Surrogate-model predictions

wurtzite ZnO (P63mc), Sc on Zn's site next to Si on O's site / ML-predicted HSE06 / E$_{bind}$ for Sc$_{Zn}^{+1}$ + Si$_{O}^{+2}$ -> (Sc$_{Zn}$-Si$_{O}$)$^{+3}$ (isolated defects minus complex) -0.75 eV
carborundum (F$\bar{4}$3m, No. 216), vacancy-mediated iodine diffusion on the carbon sublattice, 3C, singly positive / ML-predicted HSE06 / migration barrier 6.01 eV
HfO2 (Pca21), La on Hf's site next to interstitial Mn / ML-estimated HSE06 (remark: shallow levels aren't counted) / (-4/-3) charge transition level above the VBM 5.78 eV
h-BN (P63/mmc), B on N's site next to interstitial Cr / ML-estimated HSE06 / E$_{bind}$ for neutral defects (isolated defects minus complex) 4.72 eV
InGaZnO4 (P2/m), Ti on In's site next to a vacancy of In, an ordered alloy / ML-HSE06 (remark: shallow levels aren't counted) / (-1/+1) charge transition level below the CBM 1.94 eV
rutile TiO2 (P42/mnm), Sb on Ti's site next to interstitial Co / surrogate HSE06 (remark: shallow levels aren't counted) / (+3/+4) charge transition level above the VBM 0.94 eV
hafnium(IV) silicate (I4$_1$/amd, No. 141), titanium-carbon pair (Ti$_{Hf}$–C$_{Hf}$) / surrogate HSE06 (remark: shallow levels aren't counted) / (-3/-2) charge transition level above the VBM 5.03 eV
2H-MoS2 (P63/mmc), Li on Mo's site next to Mg on Mo's site / ML-predicted HSE06 / E$_{bind}$ for Li$_{Mo}^{0}$ + Mg$_{Mo}^{0}$ -> (Li$_{Mo}$-Mg$_{Mo}$)$^{0}$ (isolated defects minus complex) 1.61 eV
alpha-quartz SiO2 (P3221), B on Si's site next to I on O's site / surrogate HSE06 / E$_{bind}$ for B$_{Si}^{-1}$ + I$_{O}^{+1}$ -> (B$_{Si}$-I$_{O}$)$^{0}$ (isolated defects minus complex) 2.57 eV
gallium monoarsenide (F$\bar{4}$3m, No. 216), Pd$_{i}$ migration, zinc-blende, net charge 0 / ML-estimated HSE06 / migration barrier 0.32 eV
monoclinic zirconium(IV) oxide (P2$_1$/c, No. 14), cobalt-chlorine pair (Co$_{i}$–Cl$_{O}$) / surrogate HSE06 / E$_{bind}$ for Cl$_{O}^{+1}$ + Co$_{i}^{+1}$ -> (Cl$_{O}$-Co$_{i}$)$^{+2}$ (isolated defects minus complex) -0.02 eV
beryllium monoxide (P6$_3$mc, No. 186), vacancy-mediated sulfur diffusion on the oxygen sublattice, wurtzite, doubly positive / ML-estimated r2SCAN / migration barrier 2.78 eV
Si2N2O (Cmc21), C migration by the interstitial mechanism, orthorhombic, charge +2 / ML-estimated r2SCAN / migration barrier 1.46 eV
β-Si3N4 (P63/m), Ge on Si's site next to Y on Si's site / ML-estimated HSE06 / E$_{bind}$ for neutral defects (isolated defects minus complex) 0.07 eV
2H-tungsten(IV) sulfide, hydrogen-zinc pair (H$_{i}$–Zn$_{W}$) / surrogate HSE06 / E$_{bind}$ for neutral defects (isolated defects minus complex) 1.92 eV
gallium sesquioxide (C2/m, No. 12), Cr$_{i}$ migration, β-phase, net charge +4 / surrogate r2SCAN / migration barrier 1.25 eV